CsMgVO4 [#62], Li in an interstitial position | ML-HSE06 (remark: further charges may be stable) | (+/0) charge transition level above the VBM: 4.05 eV
Sc2In4As3PN2 [P-1] | ML-r²SCAN+rVV10 (remark: without LO-TO splitting) | highest-frequency Γ mode without LO–TO splitting: 661 cm^-1
HfSi2 deposited on CdZnTe2(110) | ML-r2SCAN | interfacial energy σ: 0.69 J/m^2
melt-quenched amorphous Si20Al18.5O49.2N12.3 | ML-r2SCAN (remark: a learned potential made the glass) | ΔE_form: -2.57 eV per atom
PbBiSeBr3 [#115] | ML-r²SCAN+rVV10 | shear modulus μ: 9.3 GPa
Ti6Pd5Al [#71] | ML-r2SCAN | intraband plasma energy at the r2SCAN level: 3.72 eV
film of rhombohedral InF3(0001) on tetragonal BaS3(001) | ML-r²SCAN+rVV10 with HSE06 band edges | valence band step from BaS3 to InF3: -4.53 eV
C7H9BrClNO4 [P-1] | ML-r²SCAN+rVV10 | formation energy per atom: -0.29 eV per atom
amorphous W75Lu22Hf3 oxide | ML-r²SCAN+rVV10 (remark: a learned potential made the glass) | per-atom formation energy: -2.55 eV per atom
K12CdHg2Sb2As4 [#166] | ML-r²SCAN+rVV10 | CBM effective mass: 0.32 mₑ
RaRe2O8 (10-12) surface [#164], from the bulk band edges | ML-HSE06 | ionization energy: 9.08 eV
Y3NiIn5 [#189], neutral Y vacancy, at the Y-rich extreme | ML-r2SCAN | formation energy: 2.86 eV